Calculated results with some random noise added

Compound  Space group  Case  Theory  Remark  Result
o-hafnium(IV) oxide  Pca21, #29  F(O)-Zr(Hf) pair  approximate HSE  -  E_bind for F(O) (q = +1) + Zr(Hf) (q = 0) -> (F(O)-Zr(Hf)) (q = +1) (energy released on pairing) -0.2 eV
ordered Hf0.5Zr0.5O2  Pc, #7  Al(Zr)-Ga(Hf) pair, an ordered alloy  approximate HSE  some electrons of Al_Zr–Ga_Hf(-4) may be the host's own; the host may rearrange around Al_Zr–Ga_Hf(-4); some electrons of Ga_Hf(-3) may be the host's own; the host may rearrange around Ga_Hf(-3)  E_bind for Al(Zr) (q = -1) + Ga(Hf) (q = -3) -> (Al(Zr)-Ga(Hf)) (q = -4) (energy released on pairing) 0.02 eV